ML estimates for materials that may not exist.

Calculations on a dilute Si solute in Sn in I41/amd with ML-DFT-r2SCAN yield a heat of solution from its element of 0.95 eV.
With ML-DFT-r2SCAN, we obtain for a dilute Y solute in Mn in I-43m a heat of solution from its element of 0.54 eV.
With ML-DFT-r2SCAN, we obtain for an isolated Cr solute atom in elemental barium in Im3̄m a heat of solution from its element of 1.25 eV.
With ML-DFT-r2SCAN, we obtain for an isolated Ni solute atom in iridium in Fm3̄m a heat of solution from its element of 0.22 eV.
With ML-DFT-r2SCAN, we obtain for an isolated As solute atom in columbium a heat of solution from its element of -1.24 eV.
Calculations on an isolated Ga solute atom in yttrium in P6/mmm with ML-DFT-r2SCAN yield a heat of solution from its element of -1.00 eV.
Calculations on an isolated Ir solute atom in fcc cobalt metal with ML-DFT-r2SCAN yield a heat of solution from its element of 0.20 eV.
Calculations on an isolated Sn solute atom in aluminium with ML-DFT-r2SCAN yield a heat of solution from its element of 1.14 eV.
Calculations on an isolated Te solute atom in A15 elemental tantalum with ML-DFT-r2SCAN yield a heat of solution from its element of 0.00 eV.
Calculations on a dilute In solute in Ni in Im-3m with ML-DFT-r2SCAN yield a heat of solution from its element of 0.38 eV.
With ML-DFT-r2SCAN, we obtain for an isolated Sr solute atom in elemental phosphorus in Fm3̄m a heat of solution from its element of -0.30 eV.
Calculations on an isolated Rh solute atom in copper with ML-DFT-r2SCAN yield a heat of solution from its element of 0.00 eV.
Calculations on a dilute Pt solute in Rh in Fm-3m with ML-DFT-r2SCAN yield a heat of solution from its element of -0.08 eV.
With ML-DFT-r2SCAN, we obtain for an isolated Mn solute atom in β-wolfram a heat of solution from its element of 0.48 eV.
Calculations on an isolated Mn solute atom in metallic silver with ML-DFT-r2SCAN yield a heat of solution from its element of 0.21 eV.
With ML-r²SCAN+rVV10, we obtain for a dilute Zn solute in Sb in R-3m a heat of solution from its element of 0.57 eV.
Calculations on an isolated Pd solute atom in elemental bismuth-II with ML-r²SCAN+rVV10 yield a heat of solution from its element of 0.21 eV.
With ML-DFT-r2SCAN, we obtain for an isolated Pd solute atom in elemental ruthenium in P6₃/mmc a heat of solution from its element of 0.72 eV.
With ML-DFT-r2SCAN, we obtain for a dilute Ag solute in In in I4/mmm a heat of solution from its element of 0.30 eV.
With ML-DFT-r2SCAN, we obtain for an isolated Cr solute atom in zirconium in P6₃/mmc a heat of solution from its element of 0.77 eV.
With ML-DFT-r2SCAN, we obtain for an isolated Ni solute atom in rhenium in P6₃/mmc a heat of solution from its element of 0.17 eV.
Calculations on a dilute Fe solute in Ti in P63/mmc with ML-DFT-r2SCAN yield a heat of solution from its element of 0.63 eV.